ML-r2SCAN+rVV10 gives Sr8Co4Te9Pb3 (I4/mmm) a bulk modulus B of 42.7 GPa.
ML-r2SCAN predicts that Mn4 Nb5 Ru1 (P4/mmm) has a bulk modulus B of 234 GPa.
ML-r2SCAN+rVV10 gives RbK2Ta(O2)4 (I-42m) a bulk modulus B of 39.3 GPa.
ML-r2SCAN+rVV10 predicts that O24 Ru1 Sr8 Zr7 (P-1) has a bulk modulus B of 166 GPa.
ML-r2SCAN predicts that Cr2Cu2SiNi2Sb (I4/mmm) has a bulk modulus B of 142 GPa.
ML-r2SCAN predicts that Hf13Cr3N16 (Pm-3m) has a bulk modulus B of 264 GPa.
ML-r2SCAN predicts that Se2 Te1 Y2 (Pnma) has a bulk modulus B of 62 GPa.
ML-r2SCAN gives InZr6N3 (P21/m) a bulk modulus B of 144 GPa.
ML-r2SCAN+rVV10 gives In3 Pa1 Pb2 Te6 (P6322) a bulk modulus B of 32.9 GPa.
ML-r2SCAN predicts that Ca1 Pd1 Te1 (Pnma) has a bulk modulus B of 65 GPa.
ML-r2SCAN gives Mg23 N16 Pt1 (P1) a bulk modulus B of 118 GPa.
ML-r2SCAN predicts that Ag3 Zr1 (Pmmn) has a bulk modulus B of 118 GPa.
ML-r2SCAN gives C1 Ce1 Ga3 (P4/mbm) a bulk modulus B of 95 GPa.
ML-r2SCAN+U predicts that SrZr3O7 (P21/c) has a bulk modulus B of 119 GPa.
ML-r2SCAN+rVV10 predicts that Ge1 S3 Se1 Ta1 (Pm) has a bulk modulus B of 39.4 GPa.
ML-r2SCAN predicts that As1 Cu1 O6 Zn2 (C2/c) has a bulk modulus B of 152 GPa.
ML-r2SCAN gives Al1 N7 Na4 Ti3 (R-3m) a bulk modulus B of 140 GPa.
ML-r2SCAN+rVV10 predicts that RbHgCl2F (P21/m) has a bulk modulus B of 21.2 GPa.
ML-r2SCAN gives PrNiB4 (P212121) a bulk modulus B of 184 GPa.
ML-r2SCAN gives Ag1 Nd1 Si1 (P4/mcc) a bulk modulus B of 85 GPa.
ML-r2SCAN gives TlSn2Br5 (I4/mcm) a bulk modulus B of 14.4 GPa.
ML-r2SCAN gives Hf2Zr2TiC3N2 (C2/m) a bulk modulus B of 253 GPa.
ML-PBEsol gives Co1 Ru1 Se4 (P21/c) a bulk modulus B of 129 GPa.
ML-r2SCAN+rVV10 predicts that Ba2 Mg3 O5 (Cmc21) has a bulk modulus B of 89 GPa.
ML-PBEsol gives C2 Hf2 Nb1 Zn1 (P63/mmc) a bulk modulus B of 170 GPa.
ML-r2SCAN+rVV10 gives Al1 Pt2 Zn1 (I4/mmm) a bulk modulus B of 213 GPa.
ML-r2SCAN gives O7 Rb2 W2 (P21/c) a bulk modulus B of 61 GPa.
ML-r2SCAN+rVV10 predicts that Ba2ErTaSe6 (Fm-3m) has a bulk modulus B of 65 GPa.
ML-r2SCAN predicts that Mg2 O4 Sn1 (P4322) has a bulk modulus B of 147 GPa.
ML-r2SCAN+U predicts that Mn1 O5 V4 (C2/m) has a bulk modulus B of 174 GPa.
ML-r2SCAN+rVV10 predicts that K2 Te3 Ti1 (Cmc21) has a bulk modulus B of 17.9 GPa.
ML-r2SCAN gives Ag1 Ba1 Pt1 Sr1 (Amm2) a bulk modulus B of 36.8 GPa.